Values estimated by a neural network for materials that may not exist

[ML-DFT-r2SCAN] non-crystalline (Sc2O3)0.296(SiO2)0.519(Al2O3)0.185 (remark: a learned potential made the glass): formation energy = -3.3 eV/atom